{"formula": "cubic Al(110)/orthorhombic ScAlN2(010) [wurtzite (10-10)]", "xc": "ML-r2SCAN+rVV10", "remark": "this method failed a lab check", "work per unit area to separate the interface into two free surfaces [J/m2]": 2.11}
{"formula": "cubic Gd2Sn2O7(110)/monoclinic LaTaO4(001)", "xc": "ML-r2SCAN+rVV10", "remark": "this method failed a lab check", "work per unit area to separate the interface into two free surfaces [J/m2]": 1.44}
{"formula": "tetragonal MoSi2(101)/orthorhombic NiB(010)", "xc": "ML-r2SCAN+rVV10", "remark": "this method failed a lab check", "work per unit area to separate the interface into two free surfaces [J/m2]": 2.85}
{"formula": "cubic TbN(100)/cubic Mg2Sn(110)", "xc": "ML-r2SCAN+rVV10", "remark": "this method failed a lab check", "work per unit area to separate the interface into two free surfaces [J/m2]": 0.89}